Estimated by a model fitted to DFT

Compound  Theory  Remark  Work of separation [J/m²]
Co (0001)/rock salt-structured TiC (001)  estimated r²SCAN+rVV10  this method has passed no lab check, and failed one on pairs that react  3.28